compound	symmetry	functional	interband part of Im ε(ω) at a photon energy of 1 eV
Ge6 Nd2 Zn3	Cmcm, No. 63	ML-r2SCAN meta-GGA	23.9
Au2 Ba1 Zr2	P4/mbm, No. 127	ML-r2SCAN meta-GGA	34.4
Al12 Mg16 Sn1	Cm, No. 8	ML-r2SCAN meta-GGA	90
Al1 Ga1 P4 S6 Sc12	Cm, No. 8	ML-r2SCAN meta-GGA	16.8
Co8 Fe1 Ir6 Zn15	R-3m, No. 166	ML-r2SCAN meta-GGA	36.1
Al1 Lu2 Ni2	Immm, No. 71	ML-r²SCAN+rVV10	32.1
Ni2 Rh1 Sn3 Sr3	P-62m, No. 189	ML-r2SCAN meta-GGA	26.4
Au1 Ge1 Hf1	P6$_{3}$mc, No. 186	ML-r2SCAN meta-GGA	24.6
Al1 Bi3 Sc2	P-4m2, No. 115	ML-r2SCAN meta-GGA	20.8
Ca2Mg3Ga7Ag3	P-4m2	ML-r2SCAN meta-GGA	31.8
CaMg2In18Pd3	P-3	ML-r2SCAN meta-GGA	74
Bi1 Pb1 V46	P4/mmm, No. 123	ML-r2SCAN meta-GGA	39.3
Ge1 Ir2 Sr2	Fdd2, No. 43	ML-r2SCAN meta-GGA	24.6
Sc3YN	C2/m	ML-r2SCAN meta-GGA	25.4
K6Sr2Mg2Al12Zn3Ag17	R32	ML-r2SCAN meta-GGA	30.3
Lu6La2Se3Sb	C2/m	ML-r2SCAN meta-GGA	26.2
Co2 Fe1 Se7 Ta1	Cmcm, No. 63	ML-r²SCAN+rVV10	16.4
Ni15P4IrPd2	Immm	ML-r2SCAN meta-GGA	48.9
Ga10 La2 Ni1	I4/mmm, No. 139	ML-r2SCAN meta-GGA	42.3
Al2 Fe9 Rh3 Si4	P4/mmm, No. 123	ML-r2SCAN meta-GGA	32.9
Ba2NiRuO6	I4/m	ML-r²SCAN+U	0.474
Cu1 Ga1 Ni2	I4/mmm, No. 139	ML-r2SCAN meta-GGA	22.4
CuAl5	I4/mcm	ML-r2SCAN meta-GGA	83
Ir2 Pd1 Zn3	P-3m1, No. 164	ML-r2SCAN meta-GGA	19.4